Neural-network predictions for materials that may not exist (not first-principles results).

Ti3Co2Si3 (#193), (0001) surface; ML-RPBE; RPBE ΔE_ads(*H) -0.90 eV
CaSiO3 (P622), (20-21) surface; an ML model of the study of adsorption in HSE06+D4 (starting from r2SCAN's structures); HSE06-D4 adsorption energy of OH 0.96 eV
CuAlSiTe4 (I-4), (121) surface; an ML model of the study of adsorption in HSE06 (starting from r2SCAN's structures); energy of adsorption of CO from the Heyd–Scuseria–Ernzerhof (HSE06) functional -0.67 eV
Mg4Ta6Mo6InGaC9 (#8), (001) surface; an ML model of the study of adsorption in HSE06 (starting from r2SCAN+rVV10's structures); oxygen adsorption energy calculated with the HSE06 hybrid functional -0.70 eV